A fitted model's guesses for materials that may not exist.

At the ML-HSE06+SOC level, In$_{0.5}$Al$_{0.0625}$Ga$_{0.4375}$As/Zn$_{0.3125}$Cd$_{0.375}$Mg$_{0.3125}$S$_{0.6875}$Se$_{0.3125}$ on InP(001) (remark: this method failed a lab check) shows a hole barrier from the first layer into the second of 1.33 eV. According to ML-HSE06+SOC, ZnSe/Al$_{0.25}$Ga$_{0.75}$As$_{0.5}$P$_{0.5}$ on GaAs(001) (remark: this method failed a lab check) has a hole barrier from the first layer into the second of -0.63 eV. According to ML-HSE06+SOC, GaAs0.0625Sb0.9375/AlSb on InP(001) (remark: this method failed a lab check) has a hole barrier from the first layer into the second of 0.42 eV. At the ML-HSE06+SOC level, MgS/Mg$_{0.6875}$Hg$_{0.3125}$S on Hg$_{0.0625}$Mg$_{0.9375}$S(110) (remark: this method failed a lab check) shows a hole barrier from the first layer into the second of -0.77 eV. At the ML-HSE06+SOC level, In0.1875Al0.375Ga0.4375As/InP on In0.3125Al0.6875As(001) (remark: this method failed a lab check) shows a hole barrier from the first layer into the second of 0.24 eV. According to ML-HSE06+SOC, In$_{0.875}$Al$_{0.125}$As$_{0.6875}$P$_{0.3125}$/In$_{0.6875}$Ga$_{0.3125}$As$_{0.5}$P$_{0.5}$ on InP(001) (remark: this method failed a lab check) has a hole barrier from the first layer into the second of 0.06 eV. At the ML-HSE06+SOC level, In$_{0.125}$Al$_{0.3125}$Ga$_{0.5625}$As$_{0.375}$P$_{0.625}$/ZnSe on GaAs(001) (remark: this method failed a lab check) shows a hole barrier from the first layer into the second of 0.55 eV. According to ML-HSE06+SOC, InP/Cd$_{0.5}$Hg$_{0.5}$Se on Zn$_{0.125}$Cd$_{0.875}$Se(001) (remark: this method failed a lab check) has a hole barrier from the first layer into the second of 0.04 eV.